Formula; Method; Free energy of segregation to grain boundaries [eV]
Co with V in solid solution (700 K); ML-r2SCAN; -0.18
Ti in Cu at 750 K; ML-r2SCAN; -0.43
Au with Y in solid solution (600 K); ML-r2SCAN; -0.43
Cu with Cd in solid solution (900 K); ML-r2SCAN; -0.49
Ta with Tc in solid solution (550 K); ML-r2SCAN; -0.19
Ti with F in solid solution (400 K); ML-r2SCAN; -0.23
Ni with Ca in solid solution (900 K); ML-r2SCAN; -1.58
Ni with Cr in solid solution (850 K); ML-r2SCAN; -0.18
Tl in Au at 650 K; ML-r2SCAN; -0.38
Pt with Pb in solid solution (700 K); ML-r2SCAN; -0.56
Cu with H in solid solution (700 K); ML-r2SCAN; -0.20
Mo with Ca in solid solution (900 K); ML-r2SCAN; -1.43